| compound | theory | remark | E [GPa] |
|---|---|---|---|
| amorphous 35.9Ta2O5–35Nb2O5–15.4TiO2–13.7ZnO (mol%) | ML-r2SCAN+rVV10 | a learned potential made the glass | 81 |
| amorphous Zn66Ga27Si7 oxide | ML-r2SCAN+rVV10 | a learned potential made the glass | 91 |
| amorphous Sn46In34Y20 oxide | ML-r2SCAN+rVV10 | a learned potential made the glass | 118 |
| amorphous Ge47Te35Se18 | ML-r2SCAN+rVV10 | a learned potential made the glass | 27.9 |
| amorphous Ni70Ta18Nb12 | ML-r2SCAN | a learned potential made the glass; the modulus is about 15% above a fully relaxed glass's | 142 |
| amorphous As13Se87 | ML-r2SCAN+rVV10 | a learned potential made the glass | 12.2 |
| amorphous Zr46H54 (ρ = 2.133 g/cm³) | ML-r2SCAN+rVV10 | a learned potential made the glass | 114 |
| amorphous B57H43 (ρ = 1.373 g/cm³) | ML-r2SCAN+rVV10 | a learned potential made the glass | 62 |
| amorphous 38.9Al2O3–31.9SiO2–29.2SrO (mol%) | ML-r2SCAN+rVV10 | a learned potential made the glass | 88 |
| amorphous In61Zr20Ag19 oxide | ML-r2SCAN+rVV10 | a learned potential made the glass | 99 |
| amorphous 64.9HfO2–20.9Al2O3–14.2In2O3 (mol%) | ML-r2SCAN+rVV10 | a learned potential made the glass | 141 |
| amorphous Hf0.69Al0.27Sc0.04O1.684N0.107 | ML-r2SCAN+rVV10 | a learned potential made the glass | 156 |